# Approximate values from a learned model for possibly hypothetical materials (not simulated directly)

ML-r2SCAN run on Ba5Al5Ag in P-6m2 finished: estimated E_g = 0.0 eV
ML-r²SCAN+rVV10 run on amorphous Si79La21 oxynitride with 16% N (remark: a learned potential made the glass) finished: elastic modulus = 86 GPa
ML-r2SCAN run on ZrRu2Ta in No. 64 finished: estimated E_g = 0.0 eV
ML-r2SCAN run on Al3Rb3OSe4S in No. 14 finished: isotropic average of the lattice thermal conductivity tensor at room temperature without isotopic disorder (phonon Boltzmann equation, r2SCAN meta-GGA) = 0.5 W/m-K
ML-r2SCAN run on Os2B3 in No. 194, (10-12) slab finished: electron work function = 5.1 eV
ML-r2SCAN run on Mo4NS5 in No. 12 finished: Drude plasma energy ħΩ_p = 2.1 eV
ML-r2SCAN run on Co4Ni4PtAl in Cmmm finished: shear modulus = 94 GPa
ML-HSE06 + spin-orbit coupling run on Zn0.8125Cd0.1875Se/Ge on Si0.5Ge0.5(001) (remark: this method failed a lab check) finished: valence band lineup (Zn0.8125Cd0.1875Se measured from Ge) = -1.4 eV
ML-r2SCAN run on Pr4V8FeRe3Os4 in I-4m2, (001) surface finished: electron work function = 2.6 eV
ML-HSE06 run on Ga2SiO5 in No. 206, (111) slab, from the bulk band edges finished: E_vac − E_VBM = 9.0 eV
ML-r²SCAN with HSE06 band edges run on ZrIr2 on 6H-SiC(000-1) (remark: this method failed a lab check) finished: Schottky barrier height for electrons = 1.0 eV
ML-r2SCAN run on SrPdGe2 in No. 164 finished: Drude plasma energy ħΩ_p = 4.8 eV
ML-r²SCAN with HSE06 band edges run on film of TiSe on 6H-SiC(000-1) (remark: this method failed a lab check) finished: Schottky barrier height for electrons = 1.2 eV
ML-r2SCAN run on Bi2GdO4I in No. 123 finished: shear modulus = 40 GPa
ML-r²SCAN, quasi-harmonic to first order run on LiBe4P3 in I-4m2 finished: direction-averaged linear expansion coefficient α_L(300 K) computed with the r2SCAN functional = 13 10⁻⁶/K
ML-GW (G0W0 from r²SCAN) run on SrRh2(SeO3)4 in P2/m finished: estimated E_g = 3.2 eV
ML-r2SCAN run on W3Lu2Sr6O18 in No. 166 finished: effective hole mass = 3.1 mₑ
ML-r2SCAN run on SmNbO4 in I41/a finished: optical permittivity ε_opt = 4.4
ML-r²SCAN with HSE06 band edges run on Al4La2O9 in No. 51, Al-site vanadium (remark: further charges may be stable) finished: acceptor ionization energy (0/1−) = 4.6 eV
an ML model of a learned potential run on a-Te0.19S0.81 finished: mass per unit volume = 3.0 g/cm³
ML-r2SCAN run on NbCsB2O6 in No. 31, at 300 K finished: monoisotopic lattice thermal conductivity = 1.6 W/m-K
ML-r²SCAN+U and HSE06 run on MnNaK2O4 in No. 70 finished: low-frequency dielectric constant = 9
ML-r²SCAN+rVV10 run on In5RbS8 in No. 12, In–Rb exchange defect, charge: 0 finished: energy cost of swapping two nearby atoms = 2.6 eV
ML-PBEsol + spin-orbit coupling run on SnTe8Ru3Pb in No. 186 finished: intrinsic resistivity at 300 K = 170 μΩ·cm